Neural-network predictions:

compound; symmetry; functional; remark; predicted bandgap [eV]
holmium scandium sulfide (Ho2Sc2S5); C2/m, No. 12; ML-DFT-r2SCAN; 4f levels left out; 0.00
Zr6C3O2; C2/m; ML-r2SCAN+U; -; 0.00
Sb2As2Se3; R-3m, No. 166; ML-r2SCAN+D4; -; 0.00
BaTm2NiO5; Immm; ML-DFT-r2SCAN; 4f levels left out; 2.05
La-Sr-In compound LaSrIn3; Cmcm, No. 63; ML-DFT-r2SCAN; -; 0.00
Cs-Bi compound Cs5Bi4; Ibam, No. 72; ML-r2SCAN+rVV10; -; 0.00
magnesium cobalt chromium sulfide (MgCoCrS4); Imma, No. 74; ML-DFT-r2SCAN; -; 1.04
cobalt oxide (CoO2); P-6m2, No. 187; ML-DFT-r2SCAN; -; 0.11
Sc2Ti4TeSe2; P21/c; ML-r2SCAN+rVV10; -; 0.00
Ni-Ag-Pd-Pt compound Ni2Ag2PdPt13; P321, No. 150; ML-DFT-r2SCAN; -; 0.00
lanthanum magnesium nickel antimonide (La15Mg12Ni10Sb8); I4/mmm, No. 139; ML-DFT-r2SCAN; -; 0.00
Y10Ta2Nb12Al3Co3; Amm2, No. 38; ML-DFT-r2SCAN; -; 0.00